All values below are estimates from a machine-learned model of what the named method would give, not calculations or measurements. Some random noise has been added.

We report the ML-predicted HSE06 neutral-pair binding energy for the nearest-neighbour pair of a single Cu interstitial and the Ta_i defect in rutile SnO2 as -0.5 eV.
Note on a complex of a single F atom replacing Te and one C atom in an interstitial position at nearest-neighbour separation in zinc-blende CdTe: defect binding energy (pair and separate parts all uncharged, positive means bound) with ML-predicted HSE06 is about 2.1 eV.
Estimated pairing energy (isolated neutral defects minus neutral pair, positive if bound) for rutile SnO2 with Ge substituting for Sn sitting right next to a single Pt atom replacing Sn (ML-predicted HSE06): -0.2 eV.
As for the first-neighbour pair formed by an empty O lattice site and an extra Ag atom between lattice sites in wurtzite ZnO, the binding energy (drop in energy from two distant neutral defects to one neutral pair) with ML-predicted HSE06 comes out at about 2.4 eV.
Entry for a single P atom replacing O as a nearest neighbour of the Co interstitial in rutile TiO2: ML-predicted HSE06 neutral-pair binding energy (positive when the pair is more stable than its separate neutral parts) = 1.48 eV.
For a vacancy on the Si sublattice directly beside the Pd-on-Si substitution in Si3N4 (P63/m) (remark: all defects neutral), ML-predicted HSE06 gives the pair binding energy as 3.68 eV.
Estimated defect-defect binding energy for the H-on-O substitution and the Ga_Sr substitutional defect on neighbouring sites in SrTiO3 (I4/mcm) (remark: all defects neutral) (ML-predicted HSE06): about 2.3 eV.
The predicted neutral-pair binding energy for a single Fe atom replacing B in the first coordination shell of an extra F atom between lattice sites in BN (F-43m), using ML-predicted HSE06, is 1.38 eV.
Result for a defect pair in ZnSe (F-43m) with the Ru interstitial next to a single O interstitial, ML-predicted HSE06 level, binding energy (separated minus paired, all defects neutral): about 1.7 eV.
Applied to a pair of adjacent defects in rhombohedral LaAlO3 comprising one Bi atom in place of a host Al atom and substitutional Pd on the La site, ML-predicted HSE06 gives the defect-pair binding energy (all species neutral, positive for attraction) as 1.90 eV.
Applied to vanadium occupying one Si site and an interstitial Zr atom on neighbouring sites in 4H-SiC, ML-predicted HSE06 gives the defect binding energy (pair and separate parts all uncharged, positive means bound) as about 3.11 eV.
With ML-predicted HSE06, the pair binding energy (energy of the isolated neutral defects minus that of the neutral pair) for a complex of interstitial B and a single Hf interstitial at nearest-neighbour separation in quartz-type GeO2 is 0.4 eV.
The ML-predicted HSE06 binding energy (cost of moving the two defects far apart, all species neutral) for a vacancy on the Si sublattice and Au substituting for Zr side by side in ZrSiO4 (I41/amd) is 2.3 eV.
